Properties predicted by machine learning for materials that may not exist (not first-principles results):

1. amorphous Se-Ge-Sb-As (20 at.% Ge, 18 at.% Sb and 18 at.% As, balance Se): ML-r2SCAN with HSE06's shift (remark: a learned potential made the glass; this method failed a lab check) estimated Tauc gap 0.99 eV
2. Au2O(SeO3)2 (space group Pba2), N on O's site: ML-r2SCAN+rVV10 with HSE06 band edges (remark: further charges may be stable) donor level (+/0) above E_v 0.53 eV
3. Hf6TiHN7 (space group P-3m1, trigonal): ML-r²SCAN ΔH_f -1.76 eV per atom
4. amorphous aluminum lead zirconium tantalum oxide (Pb/(Al+Pb+Zr+Ta) = 0.22, Zr/(Al+Pb+Zr+Ta) = 0.18, Ta/(Al+Pb+Zr+Ta) = 0.12): ML-r²SCAN (remark: a learned potential made the glass) static dielectric constant 15.3